Rough figures, taken from calculations and perturbed at random

The Li_Al-S_N complex in wurtzite AlN was studied in approximate HSE06, where its binding energy (attraction positive) for Li_Al(-2) + S_N(+1) → Li_Al–S_N(-1) equals 1.9 eV.

Chlorine replacing an oxygen atom next to silicon at a zinc site in wurtzite ZnO was studied in approximate HSE06, where its binding energy of the +3 complex equals -1.69 eV.